Estimates, from a fitted model

Columns: ML-estimated bulk modulus B [gigapascals]; ML-estimated melting point [kelvins]; ML-estimated atomic volume Ω [Å³]; ML-estimated formation enthalpy [eV atom⁻¹]
Hf₀.₉₅Bi₀.₀₅ | 110 2276 22 -0.17
Ca₆Lu₂Ti₁₁O₃₁ | 164 1938 11.4 -3.45
MnNiP | 131 1388 12.0 -0.60
BaZr₂CrO₈ | 90 1831 14.2 -3.08
NaAuS2 | 28.8 851 22 -0.53
diphosphorus trisulfide (P₂S₃) | 13.7 576 23 -0.25
CeIrAs (Pnma) | 112 1857 20 -1.13
Mg₃Mn₆Ir₂ | 104 1480 15.0 -0.20
Co0.85SiPt0.15 | 204 1540 11.8 -0.50
Ge₂Pd₃S₈ | 20.5 984 22 -0.41
Cd₀.₇₃Fe₀.₂₇Se | 52 1290 26 -0.61
CaHF (P4/nmm) | 60 1401 13.3 -2.45
BaSm2Ga2O7 | 142 1870 13.4 -3.11
Tb₃Pr₅O₁₂ | 141 2358 15.4 -3.79
HgS₀.₅₅Se₀.₄₅ (F-43m) | 58 1065 26 -0.22
Ta₂.₅V₀.₅Fe₀.₉S₆ | 88 1586 17.3 -1.12